Estimated by a model fitted to DFT

According to ML-DFT-HSE06, a pair made of a substitutional Li impurity at the Si site and a F interstitial in 4H-SiC (remark: shallow levels aren't counted) has a transition level above valence band (0/-2) of 1.45 eV.
According to ML-predicted DFT-HSE06, Te on O's site next to Ti on Hf's site in HfZrO4 (Pc) (an ordered alloy) (remark: shallow levels aren't counted) has a transition level above valence band (+2/0) of 2.1 eV.
According to surrogate DFT-HSE06, a pair made of a substitutional F impurity at the O site and a substitutional P impurity at the O site in HfO2 (Pca21, No. 29) (remark: shallow levels aren't counted) has a transition level above valence band (+2/0) of 2.46 eV.